Machine-learning estimates for possibly hypothetical materials:

Q: What does ML-r2SCAN meta-GGA give for ZrB2P2 (P1)?
A: The visible light transmittance of a 10 nm film is 27.0 %.

Q: What does ML-r2SCAN meta-GGA give for orthorhombic Ni2Cu2Re7 (Imm2, orthorhombic)?
A: The visible light transmittance of a 10 nm film is 12.7 %.

Task: estimate the ML-r2SCAN meta-GGA result for rhombohedral Mg6NiRh5 (R3m, rhombohedral).
Answer: visible light transmittance of a 10 nm film 32.1 %

Task: estimate the ML-r2SCAN meta-GGA result for tetragonal TaNb5AlGa (P-4m2, tetragonal).
Answer: visible light transmittance of a 10 nm film 18.5 %

Task: estimate the ML-r2SCAN meta-GGA result for orthorhombic InZrGaAl (Pmmm, orthorhombic).
Answer: visible light transmittance of a 10 nm film 20.8 %

Task: estimate the ML-r2SCAN meta-GGA result for Ti4ZrIr (P-3m1).
Answer: visible light transmittance of a 10 nm film 20.3 %

Q: What does ML-r2SCAN meta-GGA give for La16Si7GeIr8 (Pmm2)?
A: The visible light transmittance of a 10 nm film is 25.4 %.

Task: estimate the ML-r2SCAN meta-GGA result for Mg3Ir4Al (P4/mmm).
Answer: visible light transmittance of a 10 nm film 36.6 %

Task: estimate the ML-r2SCAN meta-GGA result for tetragonal Sc3MnRu2 (P4/mmm, tetragonal).
Answer: visible light transmittance of a 10 nm film 30.8 %

Task: estimate the ML-r2SCAN meta-GGA result for Ba3Pt4Ga4 (Immm).
Answer: visible light transmittance of a 10 nm film 34.7 %

Task: estimate the ML-r2SCAN meta-GGA result for tetragonal MnAu4Zn5 (P4/mmm, tetragonal).
Answer: visible light transmittance of a 10 nm film 28.7 %

Task: estimate the ML-r2SCAN meta-GGA result for orthorhombic La2Mg5Al5OsW (Fmmm, orthorhombic).
Answer: visible light transmittance of a 10 nm film 22.7 %